Note: every value here is a machine-learned estimate of the named method's result; none was calculated or measured. Some random noise has been added.

Estimated binding energy (energy released when two neutral defects form a neutral pair) for Na substituting for Ge and Y on the Ge sublattice in adjacent positions in the SiGe, ordered as zinc blende (the real alloy is random) lattice (estimated HSE06): 3.1 eV.
Property: interstitial binding energy (relative to the existing neutral cluster and a distant neutral interstitial, positive if bound); system: a vacancy whose nearest neighbours include four Sb in Si (Fd-3m) with the Al interstitial attached; estimated HSE06 value: 2.9 eV.
What does estimated HSE06 give for the binding energy (neutral pair relative to its separate neutral parts, positive if bound) of Si containing Fe substituting for Si and the Sr-on-Si substitution as nearest neighbours? 1.9 eV.
For the trapping energy (energy released when the neutral cluster binds one more neutral interstitial) of interstitial Al attached to a complex of one vacancy and four Ga on adjoining lattice sites in Ge, estimated HSE06 yields 3.7 eV.
Q: What is the estimated HSE06 binding energy (separated minus paired, all defects neutral) for a defect pair in silicon with the Cu-on-Si substitution next to one Ti atom in an interstitial position? A: about 2.5 eV.
When SiGe, ordered as zinc blende (the real alloy is random) with Sr occupying one Si site sitting right next to the Se-on-Si substitution is treated with estimated HSE06, the neutral-state binding energy is 1.75 eV.
In the estimated HSE06 description of the first-neighbour pair formed by the Al_i defect and the Ni interstitial in silicon, the pair stabilization energy (energy saved by combining two neutral defects into a neutral complex) is 0.8 eV.
With estimated HSE06, the binding energy (neutral pair relative to its separate neutral parts, positive if bound) for a pair of adjacent defects in Ge (Fd-3m) comprising Hf on the Ge sublattice and Ru occupying one Ge site is 0.9 eV.
For a vacancy with three S and one Sb on neighbouring lattice sites in Ge (Fd-3m), the full dissociation energy (cost of separating the cluster into a vacancy and individual dopants, all neutral) at the estimated HSE06 level of theory is about 8.58 eV.
Applied to N at an interstitial site as a nearest neighbour of a single Re atom replacing Si in silicon, estimated HSE06 gives the neutral-pair binding energy as about 1.53 eV.
For the total vacancy-dopant binding energy for the dopant-decorated vacancy Bi2AlV in Si (Fd-3m) (remark: all defects neutral), the estimated HSE06 value is 5.05 eV.
